Estimates, from a fitted model

The ML-estimated compression modulus of Cs15Pr2Sm3Cl30 is on the order of 16 GPa.
The ML-estimated energy gap of LaEuCuTe3 (lanthanum europium copper telluride) is on the order of 1.57 eV.
The ML-estimated energy gap of CsDy2AgSe4 (cesium dysprosium silver selenide) is on the order of 2.02 eV.
The ML-estimated transverse sound velocity of Si0.87Hg0.025Be0.025Sb0.08Te is on the order of 1.78 km s⁻¹.